A fitted model's guesses for known or invented materials (not simulated directly):

With ML-r2SCAN, we obtain for BiHfSnO6 in P42nm an avg. Im ε$_{inter}$ for λ from 800 to 2500 nm of 0.9.
Calculations on O on N's site in SrMg2N2 in P-3m1 with ML-r²SCAN with HSE06 band edges (remark: further charges may be stable) yield a (0/1+) donor level below the conduction band of 0.00 eV.
Calculations on Zn$_2$ThS$_4$ in I$\bar{4}$2m, No. 121 with ML-r2SCAN yield a m$_h$* (ab plane) of 0.89 m0.
With ML-r2SCAN, we obtain for Al$_2$CoNi$_9$ in Pma2, No. 28 a ħω_p (max) of 4.18 eV.